Provenance: each value below was estimated by a machine-learned model emulating the named method, and none was calculated or measured. Some random noise has been added.

Note that the surrogate r2SCAN relaxed adhesion energy (work per area to split the interface, minimized over which surface keeps the impurity) for an overlayer of Pb(111) on B-ended VB2(0001) (aluminium diboride structure) with H at a coverage of 1 ML at the buried interface (remark: not checked against measurements) is about 0.35 J/m2.
For Cr(110) deposited over 6.0e14 atoms/cm² of H on Zr-ended orthorhombic perovskite-type SrZrO3(101) (remark: not checked against measurements), the relaxed separation energy per unit area at the surrogate r2SCAN level of theory is 1.2 J/m2.
Entry for a layer of Mo(110) on a substrate of orthorhombic perovskite-type LaScO3(001) with an amount of O equivalent to 1 ML sandwiched between them (remark: not checked against measurements): surrogate r2SCAN work of separation (relaxed separated slabs minus the joined interface, per unit area, with the impurity on its preferred side) = 0.82 J/m².
This section concerns WC-ended W2C(110) (ζ-Fe2N structure) coated with Ti(0001), with 8.8 Al atoms per square nanometre at the boundary (remark: not checked against measurements), whose relaxed work of separation (impurity left on the energetically preferred surface) in surrogate r2SCAN is 4.25 J/m2.
Turning to the Pt3Sn(111)-on-V-ended VB2(0001) (aluminium diboride structure) interface carrying C at 5.0 atoms per nm² (remark: this method has passed no lab check, and failed one on pairs that react), the surrogate r2SCAN+rVV10 work of adhesion (energy per area to part the interface into relaxed surfaces, leaving the impurity where the energy is lower) amounts to 3.5 J/m².
Within surrogate r2SCAN, the work of separation (relaxed separated slabs minus the joined interface, per unit area, with the impurity on its preferred side) for IrSi(011) (MnP structure) covered first with 8.3 atoms of F per square nanometre and then with Ru(0001) (remark: not checked against measurements) comes to about 0.07 J/m².
In surrogate r2SCAN+rVV10, the relaxed adhesion energy (work per area to split the interface, minimized over which surface keeps the impurity) associated with the Bi(0001)/anti-rutile-type Ti2N(111) interface with an amount of B equivalent to 0.38 ML (remark: this method has passed no lab check, and failed one on pairs that react) is 1.1 J/m2.
The table lists the surrogate r2SCAN relaxed separation work for Si-ended Ti3SiC2(0001) (312 MAX structure) covered first with an amount of O equivalent to 0.19 ML and then with NiAl(110) (remark: not checked against measurements) as 1.73 J/m2.
For reference, the surrogate r2SCAN relaxed film-substrate work of separation for CoAl(110) deposited over 1/2 ML of S on TiC(001) (rock salt structure) (remark: not checked against measurements) is 0.32 J/m2.
Note that the surrogate r2SCAN separation energy per unit area (after relaxation, impurity kept on the side that minimizes the energy) for the Os(0001)/B-ended aluminium diboride-type NbB2(0001) junction incorporating C impurities at 1.0e15 cm⁻² (remark: not checked against measurements) is about 2.5 J/m2.
Using surrogate r2SCAN+rVV10, we find that the separation energy per unit area (after relaxation, impurity kept on the side that minimizes the energy) for the Ir(111)/HfO2(110) (polar orthorhombic hafnia structure) junction incorporating 5.5 O atoms per square nanometre (remark: this method failed a lab check: a work of adhesion's change between two substrates) is 0.9 J/m².
For the interfacial work of separation for Pt(001) on O-ended delafossite-type PdCoO2(0001) with S at 12.2 atoms per nm² where the two meet (remark: not checked against measurements), the surrogate r2SCAN value is about 0.07 J/m².
The table lists the surrogate r2SCAN+rVV10 relaxed film-substrate work of separation for a layer of Cd(0001) on a substrate of litharge-type SnO(001) with 0.80 ML of B sandwiched between them (remark: this method failed a lab check: a work of adhesion's change between two substrates) as 0.3 J/m².
Q: What is the surrogate r2SCAN+rVV10 relaxed separation work (lower of the values for leaving the impurity on the film or on the substrate) for ζ-Fe2N-type W2C(111) covered first with 3/4 ML of Mg and then with Ag(001) (remark: this method has passed no lab check, and failed one on pairs that react)? A: 2.6 J/m².
Applied to the Sb(0001)/S-ended 211 MAX-type Ti2SC(0001) interface with 1/4 ML of B (remark: not checked against measurements), surrogate r2SCAN gives the relaxed work of separation (impurity left on the energetically preferred surface) as 0.1 J/m2.
